GaAs(110) (F-43m) on an AlInAs2(001) (P-4m2) [zincblende (100)] substrate / ML-r²SCAN+rVV10 with HSE06 band edges / VBO (GaAs relative to AlInAs2) 0.0 eV
GeSe(001) (Pnma) on a Si3Ge(112) (P-4m2) [diamond structure (110)] substrate / ML-r²SCAN+rVV10 with HSE06 band edges / VBO (GeSe relative to Si3Ge) -0.2 eV
NaBr(100) (Fm-3m) on a GaN(11-20) (P6_3mc) substrate / ML-r²SCAN+rVV10 with HSE06 band edges / VBO (NaBr relative to GaN) -1.5 eV
Li2S(111) (Fm-3m) on a BaSnO3(100) (Pm-3m) substrate / ML-r²SCAN+rVV10 with HSE06 band edges / VBO (Li2S relative to BaSnO3) 1.1 eV
Fm-3m Li2Te(111) on I-42d CuInSe2(110), fit 2 / ML-r²SCAN+rVV10 with HSE06 band edges / VBO (Li2Te relative to CuInSe2) -0.3 eV
LaAlO3(0001) (R-3c) on a PbSe(100) (Fm-3m) substrate / ML-r²SCAN+rVV10 with HSE06 band edges / VBO (LaAlO3 relative to PbSe) -3.2 eV
ZnSe(110) (F-43m) on a Cu2CdSiTe4(110) (I-42m) substrate / ML-r²SCAN+rVV10 with HSE06 band edges / VBO (ZnSe relative to Cu2CdSiTe4) -0.8 eV
F-43m GaP(110) on P42/mnm TiO2(110) / ML-r²SCAN+rVV10 with HSE06 band edges / VBO (GaP relative to TiO2) 2.3 eV